P63/mmc C(0001) on P63/mmc Ta3AlC2(0001)
functional: ML-r²SCAN+rVV10
remark: this method failed a lab check
work of separation (WoS): 1.42 J m-2